Estimates for ideal, clean interfaces

NbIr$_{3}$(110) (Pm-3m) on BaPdS$_{2}$(110) (Cmcm) by estimated r²SCAN+rVV10 (remark: this method failed a lab check: work of separation) → work of separation per unit area 2.09 J/m^2
AcH$_{2}$(111) (Fm-3m) on CaMg$_{2}$Sb$_{2}$(0001) (P-3m1) by estimated r²SCAN+rVV10 (remark: this method failed a lab check: work of separation) → work of separation per unit area 0.92 J/m^2